Estimated by a model fitted to DFT

Compound, Method, Remark, Work of separation [J/m²]
tetragonal NbRu(111)/orthorhombic Ni3B(001) junction, ML-r2SCAN+rVV10, -, 5.07
AlB2-type ThNi2(10-11)/hexagonal TaSi2(10-10) junction, ML-r2SCAN+rVV10, -, 3.64
tetragonal InBi(102)/D0a Cu3Al(100) junction, ML-r2SCAN+rVV10, -, 1.16
orthorhombic YGe3(021)/NiAs-type RhTe(10-10) junction, ML-r2SCAN+rVV10, -, 1.65
tetragonal Ta2B(101)/cubic TiN(100) junction, ML-r2SCAN+rVV10, -, 3.53
cubic InP(100)/tetragonal InGaP2(100) [zincblende (110)] junction, ML-r2SCAN+rVV10, -, 1.54
Fm-3m Mg2Sn(111) on Fm-3m GeTe(111), ML-r2SCAN+rVV10, -, 0.71
trigonal BaZnO2(01-12)/cubic RbH(100) junction, ML-r2SCAN+rVV10, -, 0.68
WB(110) with a Ga(010) overlayer, ML-r2SCAN+rVV10, "this method has passed no lab check, and failed one on pairs that react", 2.37
R-3m RbLaO2(10-14) on F-43m ZnS(100), ML-r2SCAN+rVV10, -, 1.03
hexagonal Ru(0001)/TiAl3-type NbGa3(001) junction, ML-r2SCAN+rVV10, -, 4.34
Hf(0001) on BaO(110) (rock salt structure), ML-r2SCAN+rVV10, this method failed a lab check: a work of adhesion's change between two substrates, 2.11
hexagonal NbAu2(10-10)/hexagonal Zr(0001) junction, ML-r2SCAN+rVV10, -, 4.75
Cmcm Pd3S(111) on P63/m Si3N4(10-10), ML-r2SCAN+rVV10, this method failed a lab check: work of separation, 2.44
orthorhombic ZnCl2(010)/tetragonal MgF2(110) junction, ML-r2SCAN+rVV10, -, 0.63
cubic MgAu(111)/C54 RuAl2(001) junction, ML-r2SCAN+rVV10, this method failed a lab check: work of separation, 2.43